{"compound": "Mn2GeSe4", "space_group": "Pmma", "system": "temperature: 300", "method": "ML-r2SCAN+rVV10", "isotopically pure average lattice thermal conductivity at room temperature (r2SCAN, BTE) [W m-1 K-1]": 1.85}
{"compound": "Al4Sb3As", "space_group": "#121", "system": "temperature: 300", "method": "ML-DFT (r2SCAN)", "isotopically pure average lattice thermal conductivity at room temperature (r2SCAN, BTE) [W m-1 K-1]": 44}
{"compound": "MnZrSe3", "space_group": "C2/m", "system": "at 300 K", "method": "ML-DFT (r2SCAN)", "lattice thermal conductivity without isotope scattering [W m-1 K-1]": 1.27}
{"compound": "BiGaRh2S6", "space_group": "#11", "method": "ML-r2SCAN+rVV10", "isotopically pure average lattice thermal conductivity at room temperature (r2SCAN, BTE) [W m-1 K-1]": 6.5}
{"compound": "YCoSeO6", "space_group": "#149", "system": "temperature: 300 K", "method": "ML-r2SCAN+U", "lattice thermal conductivity without isotope scattering [W m-1 K-1]": 16.4}
{"compound": "BaCdGa2GeP8", "space_group": "#122", "system": "temperature: 300", "method": "ML-r2SCAN+rVV10", "isotopically pure average lattice thermal conductivity at room temperature (r2SCAN, BTE) [W m-1 K-1]": 3.01}
{"compound": "K3RbBa2U4O14", "space_group": "#139", "system": "temperature: 300 K", "method": "ML-r2SCAN+U", "lattice thermal conductivity without isotope scattering [W m-1 K-1]": 2.94}
{"compound": "YMgF5", "space_group": "#15", "system": "temperature: 300 K", "method": "ML-DFT (r2SCAN)", "lattice thermal conductivity without isotope scattering [W m-1 K-1]": 3.8}